Estimates, from a fitted model

For each compound: ML-estimated band gap [eV]; ML-estimated formation enthalpy [eV atom⁻¹]; ML-estimated total thermal conductivity [W/(m K)]
HVCdO4: 3.20 -1.85 2.29
Y2Te3WO12: 3.54 -2.20 1.34
Sn4Bi3Se10: 0.59 -0.42 0.74
Sr3YB9O18: 6.65 -3.01 2.68
TlSc5S8: 1.78 -1.98 1.95
KDyNi0.03Pd0.97O3: 1.64 -2.29 3.05
ScAgS2 [#156]: 2.09 -1.43 1.44
Ga0.08Sc0.92Te2Ag: 0.77 -0.87 0.84
In0.95Al0.05P: 1.48 -0.36 19.3
AgHgAs0.8Al0.2S3: 1.95 -0.28 0.298
Na5Si2AgS7: 3.19 -1.13 0.72
Dy3SiBr3O5: 5.37 -3.24 1.73
Ba2AlCu2S5: 2.49 -1.51 0.84
Na1.2Cu0.8CdGeSe4: 1.84 -0.66 0.78
V0.2Mg0.8Ta2O6: 3.28 -3.08 3.75
Sr0.97Mn0.03Sc2S4: 2.35 -2.27 2.29
SrI0.25BrF0.75: 6.03 -3.10 1.09
LaMn2P2: 0.40 -1.04 3.30
NaBaCO3F: 6.21 -2.61 1.52
La3CuGeTe7: 1.04 -1.22 0.73
ZrLa2SiSe7: 1.42 -1.62 0.65
Bi4I0.15Br0.85Cl3O4: 2.81 -1.31 0.88
Cd0.9Zn0.1Te0.9Se0.1: 1.50 -0.53 1.86
Rb0.94K0.06BO2 [#167]: 5.58 -2.51 1.70
Rb0.03Cu0.97Ta2O6: 2.62 -2.59 4.48
SrSeS3 [#62]: 2.29 -1.03 0.97
MgFe2Se4: 0.51 -0.65 2.66
SbSeCl: 1.96 -0.56 1.10
NdV6S8: 0.09 -1.31 2.79
CaScGaO4: 5.32 -3.21 4.35
Li0.96Na0.04EuH3: 1.51 -0.62 5.1
silver tetrabromomercurate: 2.62 -0.56 0.318